Surrogate-model predictions

Calculations on Pt<sub>2</sub>Ge (10-10) on a CaCd<sub>2</sub>P<sub>2</sub> (0001) substrate with ML-predicted r2SCAN+rVV10 (remark: this method failed a lab check: work of separation) yield a work of separation of 1.56 J/m².

With ML-predicted r2SCAN+rVV10, we obtain for I41md NbP(001) on Pm-3m ZrIr3(100) a work of separation of 5.52 J/m².

With ML-predicted r2SCAN+rVV10, we obtain for WN (10-12) on a Sr<sub>2</sub>PdO<sub>3</sub> (001) substrate (remark: this method failed a lab check: work of separation) a work of separation of 2.18 J/m².

With ML-predicted r2SCAN+rVV10, we obtain for LaYO<sub>3</sub> (110) on a RbErO<sub>2</sub> (0001) substrate a work of separation of 0.55 J/m².